Estimated by a model fitted to DFT

alpha-Al₂O₃ [#167], nearest-neighbor C_Al–Nb_Al pair
functional: estimated HSE06
remark: shallow levels aren't counted
transition level above valence band (+1/0): 4.46 eV